Values estimated by a neural network for real and hypothetical materials (not calculations)

With ML-r2SCAN, we obtain for H-doped Rh at 650 K a free energy of segregation to grain boundaries of -0.38 eV. With ML-r2SCAN, we obtain for RhNb6In2B3Bi2 (P-3m1) a shear modulus of 52 GPa.